Within ML-r²SCAN with HSE06 band edges, Pd on ZnO(0001) (remark: this method failed a lab check) is found to have an electron barrier height of 0.7 eV.
W on ZnO(0001) was studied in ML-r²SCAN with HSE06 band edges (remark: this method failed a lab check), where its electron barrier height equals -0.6 eV.
Within ML-r²SCAN with HSE06 band edges, ZnO(000-1) covered by V3Sn (remark: this method failed a lab check) is found to have an electron barrier height of 0.1 eV.
Within ML-r²SCAN with HSE06 band edges, TaNi2 on Si(110), with segregated Li (remark: this method failed a lab check) is found to have an electron barrier height of 0.5 eV.
Within ML-r²SCAN with HSE06 band edges, 6H-SiC(000-1) covered by ZrCr2 (remark: this method failed a lab check) is found to have an electron barrier height of 1.5 eV.
β-Ga2O3(010) covered by Pd2Si was studied in ML-r²SCAN with HSE06 band edges (remark: this method failed a lab check), where its electron barrier height equals 0.7 eV.
Within ML-r²SCAN with HSE06 band edges, N-terminated diamond(111) covered by RhSn2 (remark: this method failed a lab check) is found to have an electron barrier height of 0.7 eV.
Ge(100) covered by Ta3Au was studied in ML-r²SCAN with HSE06 band edges (remark: this method failed a lab check), where its electron barrier height equals 0.5 eV.
Within ML-r²SCAN with HSE06 band edges, Ge(110) covered by ZrOs2 (remark: this method failed a lab check) is found to have an electron barrier height of 0.4 eV.
ZnO(000-1) covered by V3Pd was studied in ML-r²SCAN with HSE06 band edges (remark: this method failed a lab check), where its electron barrier height equals 0.2 eV.
Within ML-r²SCAN with HSE06 band edges, ZnO(000-1) covered by HfSi (remark: this method failed a lab check) is found to have an electron barrier height of 0.1 eV.
Within ML-r²SCAN with HSE06 band edges, ZnSe(001) covered by ScCo (remark: this method failed a lab check) is found to have an electron barrier height of 0.7 eV.
Within ML-r²SCAN with HSE06 band edges, RhPb2 on CdS(000-1) (remark: this method failed a lab check) is found to have an electron barrier height of 0.5 eV.
Within ML-r²SCAN with HSE06 band edges, diamond(110) covered by IrO2 (remark: this method failed a lab check) is found to have an electron barrier height of 3.8 eV.
Si(111) covered by MgEr, with interfacial F was studied in ML-r²SCAN with HSE06 band edges (remark: this method failed a lab check; 4f levels left out), where its electron barrier height equals 0.3 eV.
CdZnTe2(110) covered by HfRh was studied in ML-r²SCAN with HSE06 band edges (remark: this method failed a lab check), where its electron barrier height equals 0.4 eV.
Within ML-r²SCAN with HSE06 band edges, Ti3Rh5 on Si(111), with segregated Bi (remark: this method failed a lab check) is found to have an electron barrier height of 0.5 eV.
Si(111) covered by Ta2C was studied in ML-r²SCAN with HSE06 band edges (remark: this method failed a lab check), where its electron barrier height equals 0.4 eV.
Within ML-r²SCAN with HSE06 band edges, YNi on Ge(111) (remark: this method failed a lab check) is found to have an electron barrier height of 0.4 eV.
β-Ga2O3(100) covered by PdPb2 was studied in ML-r²SCAN with HSE06 band edges (remark: this method failed a lab check), where its electron barrier height equals 0.3 eV.
ZnO(0001) covered by NiB was studied in ML-r²SCAN with HSE06 band edges (remark: this method failed a lab check), where its electron barrier height equals -0.3 eV.
ZnO(000-1) covered by IrO2 was studied in ML-r²SCAN with HSE06 band edges (remark: this method failed a lab check), where its electron barrier height equals 1.1 eV.
N-terminated diamond(100) covered by Ta2Si was studied in ML-r²SCAN with HSE06 band edges (remark: this method failed a lab check), where its electron barrier height equals 3.4 eV.
Within ML-r²SCAN with HSE06 band edges, LaSn3 on AlN(0001) (remark: this method failed a lab check) is found to have an electron barrier height of 2.3 eV.
YZn3 on β-Ga2O3(001) was studied in ML-r²SCAN with HSE06 band edges (remark: this method failed a lab check), where its electron barrier height equals -0.1 eV.
ScPd3 on AlAs(110) was studied in ML-r²SCAN with HSE06 band edges (remark: this method failed a lab check), where its electron barrier height equals 0.8 eV.
Within ML-r²SCAN with HSE06 band edges, ZnO(10-10) covered by Er3Si5 (remark: this method failed a lab check; 4f levels left out) is found to have an electron barrier height of -0.4 eV.
Within ML-r²SCAN with HSE06 band edges, WRh3 on ZnO(000-1) (remark: this method failed a lab check) is found to have an electron barrier height of 0.2 eV.
Within ML-r²SCAN with HSE06 band edges, diamond(111) covered by TiCr2 (remark: this method failed a lab check) is found to have an electron barrier height of 4.0 eV.
Within ML-r²SCAN with HSE06 band edges, InP(100) covered by Zr3Ir (remark: this method failed a lab check) is found to have an electron barrier height of 0.3 eV.
4H-SiC(000-1) covered by PtSb was studied in ML-r²SCAN with HSE06 band edges (remark: this method failed a lab check), where its electron barrier height equals 1.2 eV.
GaP(100) covered by YRh2 was studied in ML-r²SCAN with HSE06 band edges (remark: this method failed a lab check), where its electron barrier height equals 1.0 eV.